Neural-network predictions for known or invented materials

Task: estimate the ML-r2SCAN+rVV10 result for bilayer NiAl2S4 (remark: this method failed a lab check).
Answer: work of adhesion 0.273 J/m²

Q: What does ML-r2SCAN+rVV10 give for bilayer AsTe2 (remark: this method failed a lab check)?
A: The work of adhesion is 0.365 J/m².

Task: estimate the ML-r2SCAN+rVV10 result for bilayer BaCl2 (remark: this method failed a lab check).
Answer: work of adhesion 0.287 J/m²

Q: What does ML-r2SCAN+rVV10 give for bilayer Sb2S2Se (remark: this method failed a lab check)?
A: The work of adhesion is 0.297 J/m².

Q: What does ML-r2SCAN+rVV10 give for bilayer Ge2SbTe2 (remark: this method failed a lab check)?
A: The work of adhesion is 0.350 J/m².

Task: estimate the ML-r2SCAN+rVV10 result for bilayer GeBi2Te4 (remark: this method failed a lab check).
Answer: work of adhesion 0.314 J/m²

Task: estimate the ML-r2SCAN+rVV10 result for bilayer LuPS4 (remark: this method failed a lab check).
Answer: work of adhesion 0.228 J/m²

Q: What does ML-r2SCAN+rVV10 give for bilayer Mg2FeO3I (remark: this method failed a lab check)?
A: The work of adhesion is 0.287 J/m².

Task: estimate the ML-r2SCAN+rVV10 result for bilayer MnBi2Se4 (remark: this method failed a lab check).
Answer: work of adhesion 0.296 J/m²

Q: What does ML-r2SCAN+rVV10 give for bilayer NbOsTe4 (remark: this method failed a lab check)?
A: The work of adhesion is 0.374 J/m².

Q: What does ML-r2SCAN+rVV10 give for bilayer Ag2IF(H2O) (remark: this method failed a lab check)?
A: The work of adhesion is 0.568 J/m².

Q: What does ML-r2SCAN+rVV10 give for bilayer Sb3Te4 (remark: this method failed a lab check)?
A: The work of adhesion is 0.353 J/m².

Q: What does ML-r2SCAN+rVV10 give for bilayer CrSBr (remark: this method failed a lab check)?
A: The work of adhesion is 0.239 J/m².

Task: estimate the ML-r2SCAN+rVV10 result for bilayer Al2TaTe2 (remark: this method failed a lab check).
Answer: work of adhesion 0.310 J/m²

Q: What does ML-r2SCAN+rVV10 give for bilayer GaNbS4 (remark: this method failed a lab check)?
A: The work of adhesion is 0.288 J/m².

Q: What does ML-r2SCAN+rVV10 give for bilayer Fe2ClSe2 (remark: this method failed a lab check)?
A: The work of adhesion is 0.285 J/m².

Q: What does ML-r2SCAN+rVV10 give for bilayer WCu2Te4 (remark: this method failed a lab check)?
A: The work of adhesion is 0.338 J/m².

Task: estimate the ML-r2SCAN+rVV10 result for bilayer VO(OH)2 (remark: this method failed a lab check).
Answer: work of adhesion 0.933 J/m²

Task: estimate the ML-r2SCAN+rVV10 result for bilayer Pd2AsTe2 (remark: this method failed a lab check).
Answer: work of adhesion 0.524 J/m²

Task: estimate the ML-r2SCAN+rVV10 result for bilayer Hf2PS2 (remark: this method failed a lab check).
Answer: work of adhesion 0.324 J/m²

Task: estimate the ML-r2SCAN+rVV10 result for bilayer OsSe2 (remark: this method failed a lab check).
Answer: work of adhesion 0.443 J/m²

Task: estimate the ML-r2SCAN+rVV10 result for bilayer AgPH2O2 (remark: this method failed a lab check).
Answer: work of adhesion 0.233 J/m²

Q: What does ML-r2SCAN+rVV10 give for bilayer ZrTiTe4 (remark: this method failed a lab check)?
A: The work of adhesion is 0.343 J/m².

Task: estimate the ML-r2SCAN+rVV10 result for bilayer V2LiO4 (remark: this method failed a lab check).
Answer: work of adhesion 0.426 J/m²